A fitted model's guesses for real and hypothetical materials (not calculations).

formula & functional & remark & work per unit area to separate the interface into two free surfaces [J m-2] \\
\hline
rhombohedral Bi2Se3(0001) with a hexagonal LaSeF(10-10) overlayer & ML-r2SCAN+rVV10 & this method failed a lab check & 0.2 \\
Pnma Ir3Si4(100) on P4/nmm PrSF(001) & ML-r2SCAN+rVV10 & this method failed a lab check & 1.2 \\
I4/mmm In(110) on Fm-3m Xe(111) & ML-r2SCAN+rVV10 & this method failed a lab check & 0.2 \\
tetragonal Ba2OTe(001) with an orthorhombic InS(100) overlayer, lattice match 2 & ML-r2SCAN+rVV10 & this method failed a lab check & 0.3 \\
orthorhombic Ag2BaSnSe4(010) with a tetragonal Ti5Se4(100) overlayer & ML-r2SCAN+rVV10 & this method failed a lab check & 0.5 \\
tetragonal NbP(001) with a tetragonal Ba2TiSi2O8(100) overlayer & ML-r2SCAN+rVV10 & this method failed a lab check & 1.8 \\
c-BN(100) with a cubic Co2MnSi(110) overlayer, lattice match 2 & ML-r2SCAN+rVV10 & this method failed a lab check & 3.2 \\
Fm-3m Yb(110) on Fm-3m Pd(110), fit 4 & ML-r2SCAN+rVV10 & this method failed a lab check & 4.4 \\
Fm-3m AgBr(110) on I-42d ZnSiAs2(100) & ML-r2SCAN+rVV10 & this method failed a lab check & 0.7 \\
anti-PbCl2-type Cs2S(001) with a D03 LaMg3(111) overlayer & ML-r2SCAN+rVV10 & this method failed a lab check & 0.6 \\
rhombohedral Ca2PI(0001) with a rhombohedral Ti8C5(01-15) overlayer & ML-r2SCAN+rVV10 & this method failed a lab check & 0.5 \\
F-43m ZnTe(110) on Fm-3m CaSe(100), fit 2 & ML-r2SCAN+rVV10 & this method failed a lab check & 0.3 \\